Within ML-DFT-PBEsol, Hf2Mn8Te2Ir2Os2Pd9 [P1, No. 1] is found to have a bulk modulus of 164 GPa.
In3Nb12Sb [Pmmm, No. 47] was studied in ML-DFT (r2SCAN), where its bulk modulus equals 166 GPa.
Within ML-DFT (r2SCAN), BaZn2B2O6 [P212121, No. 19] is found to have a bulk modulus of 74 GPa.
Cr5Ge3C [P63/mcm, No. 193] was studied in ML-DFT (r2SCAN), where its bulk modulus equals 119 GPa.
Cr2YbAs2 [P63mc, No. 186] was studied in ML-DFT (r2SCAN), where its bulk modulus equals 68 GPa.
Within ML-DFT (r2SCAN), GaFe12Co4Pd10Ru [P3] is found to have a bulk modulus of 181 GPa.
Within ML-r²SCAN+rVV10, Sr6Sb3O2 [I4/mmm, No. 139] is found to have a bulk modulus of 42.3 GPa.
Within ML-DFT (r2SCAN), La2IrIn [Cmcm] is found to have a bulk modulus of 62 GPa.
Within ML-DFT (r2SCAN), OsKO3 [R3c, No. 161] is found to have a bulk modulus of 150 GPa.
Within ML-DFT (r2SCAN), InAu4Y [P4/mmm, No. 123] is found to have a bulk modulus of 109 GPa.
GaAl3Nb4Ca4O20 [C2/c, No. 15] was studied in ML-DFT (r2SCAN), where its bulk modulus equals 145 GPa.
CdLiPS4 [I-4, No. 82] was studied in ML-r²SCAN+rVV10, where its bulk modulus equals 30.7 GPa.
Within ML-r²SCAN+D4, V3NbK3Cs9Se16 [Cmc21, No. 36] is found to have a bulk modulus of 14.7 GPa.
Within ML-DFT (r2SCAN), Zn5Pd4 [I4/mmm, No. 139] is found to have a bulk modulus of 149 GPa.
Within ML-DFT (r2SCAN), AuZnRbS2 [Cmme, No. 67] is found to have a bulk modulus of 26.0 GPa.
AlLaH6 [R-3m, No. 166] was studied in ML-r²SCAN+rVV10, where its bulk modulus equals 70 GPa.